Surrogate-model predictions

compound  system  method  remark  result
zinc-blende BAs  extra, interstitial manganese atom beside silicon on the boron site  surrogate HSE06  shallow levels aren't counted  ε(+1/0) referenced to the valence band edge 1.61 eV
4H-SiC  nearest-neighbor pair of a Ge_Si substitution and Al replacing a C atom  ML-estimated HSE06  shallow levels aren't counted  transition level for 0/-1 relative to the VBM 1.48 eV
zinc-blende GaAs  Mo on Ga's site next to Si on Ga's site  ML-predicted HSE06  shallow levels aren't counted  position of the +2/+1 level above the VBM 0.48 eV
monoclinic HfO2  Ti at a Hf site beside a Nb_Hf substitution  estimated HSE06  shallow levels aren't counted  location of ε(-2/-3) above the valence band edge 5.49 eV